Calculated results with some random noise added

Crystal & Symmetry & System & Theory & Remark & Result \\
\hline
c-In$_{2}$O$_{3}$ & - & defect pair of Ti incorporated on the In sublattice and Zn incorporated on the In sublattice & approximate HSE06 & - & binding energy E$_{b}$ (positive means attraction) for Ti$_{In}^{•}$ + Zn$_{In}$′ ⇌ (Ti$_{In}$–Zn$_{In}$)$^{×}$ 0.26 eV \\
zincblende AlAs & - & defect pair of O incorporated on the As sublattice and O incorporated on the As sublattice & approximate HSE06 & - & binding energy E$_{b}$ (positive means attraction) for O$_{As}^{•}$ + O$_{As}^{•}$ ⇌ (O$_{As}$–O$_{As}$)$^{••}$ 0.27 eV \\
ordered Hf$_{0.5}$Zr$_{0.5}$O$_{2}$ & Pc & defect pair of Ti incorporated on the Hf sublattice and Y incorporated on the Zr sublattice, atomically ordered alloy & approximate HSE06 & - & binding energy E$_{b}$ (positive means attraction) for neutral defects 0.52 eV \\
wurtzite ZnO & - & defect pair of Al incorporated on the Zn sublattice and a H interstitial & approximate HSE06 & - & binding energy E$_{b}$ (positive means attraction) for neutral defects -1.17 eV \\
wurtzite GaN & - & defect pair of Zn incorporated on the Ga sublattice and a F interstitial & approximate HSE06 & Zn_Ga–F_i(+1) can rearrange into a lower defect; Zn_Ga–F_i can rearrange into a lower defect; F_i can rearrange into a lower defect & binding energy E$_{b}$ (positive means attraction) for Zn$_{Ga}^{×}$ + F$_{i}^{•}$ ⇌ (Zn$_{Ga}$–F$_{i}$)$^{•}$ 0.6 eV \\
HfO2 & Pca21 & Sc on Hf's site next to Zr on Hf's site & approximate HSE06 & - & binding energy E$_{b}$ (positive means attraction) for Sc$_{Hf}^{×}$ + Zr$_{Hf}^{×}$ ⇌ (Sc$_{Hf}$–Zr$_{Hf}$)$^{×}$ -0.06 eV \\
4H-SiC & - & defect pair of Ga incorporated on the Si sublattice and a Si-site vacancy & approximate HSE06 & Ga_Si–v_Si(0) can rearrange into a lower defect; Ga_Si–v_Si can rearrange into a lower defect; v_Si can rearrange into a lower defect & binding energy E$_{b}$ (positive means attraction) for neutral defects 0.17 eV \\
alpha-quartz SiO2 & P3221 & C on O's site next to interstitial Li & approximate HSE06 & C_O–Li_i(+1) is lower with its parts further apart & binding energy E$_{b}$ (positive means attraction) for C$_{O}^{×}$ + Li$_{i}^{•}$ ⇌ (C$_{O}$–Li$_{i}$)$^{•}$ -0.28 eV \\